Rough figures, taken from calculations and perturbed at random

Compound  Space group  Case  Method  Remark  Result
HfO2 (hafnium oxide)  P2_1/c  diffusion of O-site F via O vacancies, monoclinic, +1 charge state  approximate r²SCAN  -  E_mig within the (1 0 0) plane 2.8 eV
SiC  F-43m  Cr migration by the interstitial mechanism, 3C, charge +1, unpaired electrons: 5  approximate r²SCAN  -  Em (3D) 3.26 eV
La2O3 (lanthanum oxide)  P-3m1  Ti hopping between interstitial positions, hexagonal, +4 charge state  approximate HSE  The lowest form's or the saddle's largest moves, in the smaller cell and then in HSE06, add up to over 0.8 Å, so HSE06's value is less sure  E_mig within the (0 0 1) plane 0.69 eV